Surrogate-model predictions

crystal; functional; remark; work of separation [J/m²]
Fm-3m Pd(100) on P63mc BeO(0001)A; estimated r2SCAN+rVV10; this method failed a lab check: work of separation; 1.57
monoclinic Hf2Te(001)/cubic AuZn(110) junction; estimated r2SCAN+rVV10; -; 1.42